Rough figures, taken from calculations and perturbed at random.

Approximate hybrid DFT (HSE06) donor ionization energy (+1/0) for the complex formed by a Zr-for-Al substitution and a Ga-for-Al substitution in wurtzite AlN (P63mc): about 0.87 eV.
For a vertical MgBr2/MoSi2N4 heterostructure of monolayers, the conduction band step from the bottom layer to the top layer at the approximate r2SCAN+rVV10 with HSE06 band edges level of theory is about 1.7 eV.
Q: What is the approximate DFT (r2SCAN) lowest calculated energy vs. the NN pair (charge 0, separation 2.95 Å) for the complex formed by N at a substitutional site and B at a substitutional site in C (Fd-3m)? A: about 1.48 eV.
For vacancy-assisted diffusion of substitutional Zn on Ta sites in Ta (Im-3m, bcc), approximate DFT (r2SCAN) gives the energy at the top of the highest solute-atom jump as 0.99 eV.
With exchange and correlation described by approximate hybrid DFT (HSE06), the 3D migration barrier for K interstitial migration in Ge (Fd-3m, diamond-cubic, +1 charge state) is about 1.05 eV.
At the approximate DFT (r2SCAN) level, the metastable E(-1/-2) - E_VBM for the complex formed by H at an interstitial site and a F-for-O substitution in ferroelectric orthorhombic HfO2 is about 4.4 eV.
Checked the approximate hybrid DFT (HSE06) 3D migration barrier for S interstitial migration in Sc2O3 (Ia-3, bixbyite, +2 charge state) and got 1.63 eV.
Q: What is the approximate r2SCAN+rVV10 with HSE06 band edges conduction band step from the substrate to the film for I-42d AgAlS2(101) on Pnma SrSnO3(010)? A: about 0.66 eV.
When the complex formed by a Mg-for-Zr substitution and a Cl-for-O substitution in monoclinic ZrO2 (P21/c) (remark: the host may rearrange around Cl_O–Mg_Zr(+1)) is treated with approximate hybrid DFT (HSE06), the E(+3/+1) - E_VBM is 1.39 eV.
The table lists the approximate DFT (r2SCAN) ΔG_seg at grain boundaries for the Ta impurity in Al at T = 650 K as -0.37 eV.
Density functional theory with approximate DFT (r2SCAN) puts the E(N site, 4th atomic layer of GaN) − E(main interface site) for Se_N at the AlN/GaN(0001) interface (2.85×10¹⁴ cm⁻²) at 0.0 eV.
As for Ge interstitial migration in Al2O3 (C2/m, θ-phase, neutral), the (1 0 0) in-plane migration barrier (upper bound) with approximate DFT (r2SCAN) comes out at about 3.37 eV.
The approximate r2SCAN (VASP, relaxed) result for the dopant segregation energy referenced to the bulk of In_Si at film site 8 (coordinated by 6 Ti and 2 Si) of the a-Ti0.50(Si,Ge)0.50/Si0.5Ge0.5 contact (sample 4) is about 0.02 eV.
If you need the solute-vacancy binding energy (positive = attractive) for vacancy-assisted diffusion of substitutional Mo on Ta sites in Ta (Im-3m, bcc), approximate DFT (r2SCAN) gives about 0.08 eV.
Property: unrelaxed work of adhesion; system: the Rh(111)–PdSe2 monolayer interface (remark: the sheet didn't stay whole); approximate r2SCAN+rVV10 value: about 2.47 J m⁻².
Within the approximate DFT (r2SCAN) approximation, the dopant segregation energy (interface minus Si bulk) for interfacial F_i in Si0.75Ge0.25/Si(001) (0.84×10¹⁴ cm⁻²) (remark: the alloy is an ordered stand-in) takes the value -0.08 eV.
